In addition, the ML-estimated melting point of Ba4AlAgSe6 is 1176 K.
HfMg3 / ML-estimated melting point / 1100 K